formula; functional; remark; electron barrier from the first layer into the second [eV]
β-Al1.5In0.25Ga0.25O3/β-AlGaO3 heterojunction, pseudomorphic on β-Al0.25In0.25Ga1.5O3(−201); an ML model of a dielectric-dependent hybrid + spin-orbit coupling; this method failed a lab check; -0.22
β-Ga1.5Al0.5O3/β-Ga0.75Al1.25O3 heterojunction, pseudomorphic on β-Ga2O3(−201); an ML model of a dielectric-dependent hybrid + spin-orbit coupling; this method failed a lab check; 0.69
LaY0.25Al0.75O3/LaSc0.25Al0.75O3 heterojunction, pseudomorphic on SrTiO3(001); an ML model of a dielectric-dependent hybrid + spin-orbit coupling; this method failed a lab check; -0.25
BaSnO3/NaSb0.25Nb0.75O3 heterojunction, pseudomorphic on Sr0.5Ca0.5HfO3(001); an ML model of a dielectric-dependent hybrid + spin-orbit coupling; this method failed a lab check; 0.29